Read every value below as a machine-learned estimate of what the stated method would give, not as a calculation or measurement. Some random noise has been added.

The short answer is that the ML-estimated HSE06 neutral complex binding energy for a single sodium adatom in the first coordination shell of arsenic on the Se sublattice in WSe₂ monolayer is 2.27 eV.
System: the Zr–Be complex (Zr_Zn–Be_Zn) in ZnSe; functional: ML-estimated HSE06; pairing energy (energy cost of separating the pair) for neutral pair from neutral constituents: 0.9 eV.
The binding energy (positive if bound) for neutral defects obtained with ML-estimated HSE06 for the F–Ru complex (F_As–Ruᵢ) in CuAu-I ordered In₀.₅Ga₀.₅As (P-4m2, #115, alloy with ordered site occupancy) is 1.2 eV.
For reference, the ML-estimated HSE06 complex binding energy for neutral defects (isolated defects minus complex) for Be on Ga's site next to Cl on As's site in zinc-blende GaAs (F-43m) is about 1.7 eV.
The ML-estimated HSE06 functional places the binding energy E_b (positive means attraction) for neutral defects for a complex of a substitutional W impurity at the Cu site and a substitutional P impurity at the O site in cuprite (Cu₂O) at 1.15 eV.
The ML-estimated HSE06 number for the complex binding energy (neutral pair from neutral constituents, > 0 is attractive) of the Nb_i-P_C associate in 4H-SiC is 1.3 eV.
The ML-estimated HSE06 value of the complex binding energy for neutral defects (> 0 is attractive) for the niobium-niobium pair (Nb_{i}–Nb_{i}) in sinoite (disilicon dinitride oxide) is about 2.14 eV.
The ML-estimated HSE06 prediction for the association energy for neutral defects (positive = bound) of the F_i–W_i complex in CuAu-I ordered InGaAs2 (ordered mixed crystal) is 1.4 eV.
Result for S on O's site next to interstitial Na in bixbyite In2O3 (Ia-3), ML-estimated HSE06 level, binding energy (positive if they attract) (between neutral defects): about 0.1 eV.
